{"formula": "MnCo6Ge6(11-20) slab", "sg": "P6/mmm", "xc": "ML-DFT-r2SCAN", "work function φ [eV]": 4.4}